Neural-network predictions for materials that may not exist (not first-principles results).

| crystal | space group | system | functional | remark | result |
|---|---|---|---|---|---|
| TlVPuO6 | P312 | - | ML-HSE06 | - | predicted band-gap energy 2.0 eV |
| MnInVF6 | P312 | (0001) surface, from the bulk band edges | ML-HSE06 | - | E_vac − E_VBM 5.3 eV |
| Lu2Cd6In | P-3m1 | (20-21) surface | ML-r2SCAN | - | electron work function 4.0 eV |
| Nb11Ir | Immm | - | ML-r2SCAN | - | formation energy per atom -0.1 eV per atom |
| interface of GaSb0.625As0.375 with AlSb0.5As0.5, strained to InP (001) | - | - | ML-HSE06+SOC | this method failed a lab check | conduction band offset Ec(AlAs0.5Sb0.5) − Ec(GaAs0.375Sb0.625) 0.3 eV |
| Ca2FeIn3 | Cm | (010) surface | an ML model of the study of adsorption in HSE06 (starting from r²SCAN's structures) | - | ΔE_H* (HSE06) -0.6 eV |
| In3WO6 | C2/m | - | ML-r2SCAN | - | formation energy per atom -1.8 eV per atom |
| TbAgZn2 | C222_1 | (010) surface | ML-r2SCAN | - | E_surf 1.2 J m-2 |